BaZn(SO4)2 (R-3) by ML-HSE -> estimated energy band gap 7.33 eV